Formula; Symmetry; Case; Method; Remark; Result
a-Ga0.08Si0.15Te0.65Se0.12; -; -; ML-r2SCAN+D3; a learned potential made the glass; predicted band gap excluding tail states 1.12 eV
R-3m NaInSe2(10-14)/Fm-3m PbTe(100); -; -; ML-r2SCAN+rVV10 with HSE06 band edges; -; valence band offset E_v(NaInSe2) − E_v(PbTe) -1.15 eV
ScHf2Ti3CuTe2; I4/m; (121) surface; ML-r2SCAN+D4; -; work function φ 3.67 eV
R-3m Bi2Te2Se(0001)/P2_1/c La2SiO5(100); -; -; ML-r2SCAN+rVV10 with HSE06 band edges; -; valence band offset E_v(Bi2Te2Se) − E_v(La2SiO5) 1.22 eV
ordered GeSe0.5S0.5; Pmc2_1; -; ML-hybrid DFT (HSE06); -; predicted VBM–CBM gap 1.50 eV
Fe1 Mg1 Nb2 O8 Sr1; P-1; -; ML-r2SCAN+U and HSE06; -; static dielectric constant 17.2
Ba2 Cu1 S4; Fd-3m; (211) face; ML-DFT (r2SCAN); -; surface formation energy 0.28 J m⁻²
amorphous Ga65B19Sr16 oxide; -; -; ML-r2SCAN with HSE06's shift; "a learned potential made the glass; this method failed a lab check"; predicted Tauc bandgap E_g 4.02 eV
amorphous SiO2/HfO2 stack with an oxide layer whose cations are 75% aluminum and 25% lanthanum; -; -; ML-DFT (r2SCAN); "a learned potential made the glass; this method failed a lab check; the HfO2 is largely crystalline"; change in threshold voltage -0.162 V
In6 Se7; P2_1/m; F-for-Se substitution; ML-r2SCAN+rVV10 with HSE06 band edges; further charges may be stable; E(0/+1) - E_VBM 0.29 eV
InSb2S4I; C2/m; I on S's site; ML-hybrid DFT (HSE06); further charges may be stable; E(0/+1) - E_VBM 1.93 eV
Ir3Mg in contact with a-ZrO2, with 2 O/nm² at the interface; -; -; ML-DFT (r2SCAN); "a learned potential made the glass; this method failed a lab check"; effective metal work function 4.42 eV